Source of all values: a machine-learned model estimating the named method's output, not calculations or measurements. Some random noise has been added.

For the Ni (001)/Nb2O5 (110) boundary decorated with 12.2 atoms of B per square nanometre (remark: this method failed a lab check: a work of adhesion's change between two substrates), we find the ML-estimated r²SCAN+rVV10 work of separation to be 2.3 J m-2.
Modelling the Ag (001)/SnO2 (110) interface after the addition of 4.7 atoms/nm² of O (remark: this method failed a lab check: a work of adhesion's change between two substrates) with ML-estimated r²SCAN+rVV10, one finds that the relaxed separation work (lower of the values for leaving the impurity on the film or on the substrate) is about 1.56 J m-2.
The ML-estimated HSE06 number for the binding energy E$_{b}$ (energy released on pairing) for neutral pair from neutral constituents of the vacancy-cadmium pair (Vac$_\text{P}$–Cd$_\text{In}$) in zinc-blende indium phosphide is 2.1 eV.
The complex binding energy for neutral pair from neutral constituents (energy released on pairing) that ML-estimated HSE06 assigns to the Pt-Li pair (Ptᵢ–Liᵢ) in rutile tin dioxide is 0.51 eV.
Checked the ML-estimated r²SCAN+rVV10 interfacial work of separation (both surfaces relaxed, impurity retained by the one that binds it more strongly) for Ta (110) on baddeleyite-structured HfO2 (001) with 10.7 atoms/nm² of F between them (remark: this method failed a lab check: a work of adhesion's change between two substrates) and got about 1.46 J m-2.
The ML-estimated HSE06 number for the pair binding energy (neutral charge states, negative if unbound) of Ti at a site normally held by Mo directly beside an added W atom on top of the layer in 1L-MoSe2 is 1.2 eV.
The predicted binding energy Eb (isolated defects minus complex) for neutral defects for Ca on Ge's site next to Y on Ge's site in diamond-cubic Ge (Fd-3m), using ML-estimated HSE06, is 2.3 eV.
Result for substitutional P on the Si site next to substitutional Zr on the Hf site in hafnon (HfO₄Si), ML-estimated HSE06 level, binding energy of the complex (neutral defects, energy released on pairing): 1.0 eV.
For V3Ge on Si (110) with B at an interstitial site at the interface (remark: an idealized interface), we find the ML-estimated r²SCAN minimum segregation energy (interface minus semiconductor interior, at the most favourable site) to be -3.8 eV.
